Learned estimates of DFT results for known or invented materials (not calculations)

Cu8Ag2GeS7 in P-1 was studied in ML-DFT (r2SCAN), where its splitting between the top valence band and the next same-spin band equals 0.019 eV. Within ML-r2SCAN+rVV10, YInTeS in R3m is found to have a largest phonon DOS gap of 23 cm^-1. Na4Ge3B6O17 in Cc was studied in ML-r2SCAN shifted to the HSE06 gap, where its absorption threshold for vertical transitions at α = 10 μm⁻¹ equals 7.58 eV. Within ML-DFT (r2SCAN), TiGa2 in P6/mmm is found to have an interband part of Im ε(ω) at a photon energy of 1.5 eV of 24.5. Within ML-DFT (r2SCAN), Sr4Ca2Si2B4Pd15 in R-3m is found to have an interband part of Im ε(ω) at a photon energy of 1.25 eV of 22.9. Within ML-r2SCAN+rVV10 and r2SCAN, CaSr3Bi2O in I4mm is found to have a magnitude of d_h of 15.95 pC/N. Within ML-DFT (r2SCAN), V4AuC2Bi in P-6m2 is found to have an opaque-surface solar absorptance α_sol of 38.9 %. Re3Ru2OsB9 in R3m was studied in ML-DFT (r2SCAN), where its current spin polarization equals -5 %.